Approximate values from a learned model (not calculations).

At the ML-r2SCAN+rVV10 with HSE06 band edges level, a Ca-on-Al substitution (Ca_Al) in Ag3AlP2 (space group #64) (in the growth that favours it most) (remark: further charges may be stable) shows a ΔH_f (E_F = E_VBM + E_g/2) of 1.51 eV.